| compound | theory | remark | φ_Bn [eV] |
|---|---|---|---|
| Gd5Si3/InGaAs2 (001) stack | ML-r2SCAN with HSE06 band edges | this method failed a lab check; 4f levels left out | -0.31 |
| V2H/InAlAs2 (001) stack | ML-r2SCAN with HSE06 band edges | this method failed a lab check | 0.54 |
| La4Rh3/GaAs (001) stack | ML-r2SCAN with HSE06 band edges | this method failed a lab check | 0.25 |
| NiZn/GaN (0001) stack | ML-r2SCAN with HSE06 band edges | this method failed a lab check | 1.04 |
| MgAg/Si (001) stack, with Ti segregated at the interface | ML-r2SCAN with HSE06 band edges | this method failed a lab check | 0.37 |
| V3Pt on GaAs(001) | ML-r2SCAN with HSE06 band edges | this method failed a lab check | 0.71 |
| MoNi3 on Si(110), with segregated S | ML-r2SCAN with HSE06 band edges | this method failed a lab check | 0.43 |
| Ti3Pt/AlSb (110) stack | ML-r2SCAN with HSE06 band edges | this method failed a lab check | 0.82 |
| ZrZn/β-Ga2O3 (-201) stack | ML-r2SCAN with HSE06 band edges | this method failed a lab check | -0.24 |
| IrGa/In2AsP (110) stack | ML-r2SCAN with HSE06 band edges | this method failed a lab check | -0.10 |
| VZn3/AlP (110) stack | ML-r2SCAN with HSE06 band edges | this method failed a lab check | 0.77 |
| Co/6H-SiC (000-1) stack | ML-r2SCAN with HSE06 band edges | this method failed a lab check | 1.15 |
| TiSe/Si (110) stack, with Al segregated at the interface | ML-r2SCAN with HSE06 band edges | this method failed a lab check | 0.51 |
| TiTe/BeTe (001) stack | ML-r2SCAN with HSE06 band edges | this method failed a lab check | 1.82 |
| LaPt2 on c-BN(110) | ML-r2SCAN with HSE06 band edges | this method failed a lab check | 2.18 |
| VB2/Si (111) stack | ML-r2SCAN with HSE06 band edges | this method failed a lab check | 0.56 |
| Pd2Ga on InAs(110) | ML-r2SCAN with HSE06 band edges | this method failed a lab check | -0.37 |
| CrB/InGaP2 (001) stack | ML-r2SCAN with HSE06 band edges | this method failed a lab check | 0.78 |
| Y5Si3 on 4H-SiC(000-1) | ML-r2SCAN with HSE06 band edges | this method failed a lab check | 2.01 |
| Pt2Si/SiGe (110) stack | ML-r2SCAN with HSE06 band edges | this method failed a lab check | 0.82 |
| TiPt8/CdTe (001) stack | ML-r2SCAN with HSE06 band edges | this method failed a lab check | 0.54 |
| CrP2/β-Ga2O3 (100) stack | ML-r2SCAN with HSE06 band edges | this method failed a lab check | 1.06 |
| CoAs on GaAs(001) | ML-r2SCAN with HSE06 band edges | this method failed a lab check | 0.75 |
| Ta5B6 on ZnO(0001) | ML-r2SCAN with HSE06 band edges | this method failed a lab check | -0.55 |
| TiCo3/AlGaN2 (10-10) stack | ML-r2SCAN with HSE06 band edges | this method failed a lab check | 1.72 |
| PdCu3 on Ge(001) | ML-r2SCAN with HSE06 band edges | this method failed a lab check | 0.58 |
| Pt2Ga3/GaSb (001) stack | ML-r2SCAN with HSE06 band edges | this method failed a lab check | 0.40 |
| RhGe/BP (001) stack | ML-r2SCAN with HSE06 band edges | this method failed a lab check | 1.34 |
| TiNi on 4H-SiC(0001) | ML-r2SCAN with HSE06 band edges | this method failed a lab check | 1.08 |
| PtZn/BP (001) stack | ML-r2SCAN with HSE06 band edges | this method failed a lab check | 1.26 |
| ZrIr3/ZnO (0001) stack | ML-r2SCAN with HSE06 band edges | this method failed a lab check | -0.66 |
| HfGa3 on CdS(10-10) | ML-r2SCAN with HSE06 band edges | this method failed a lab check | 0.05 |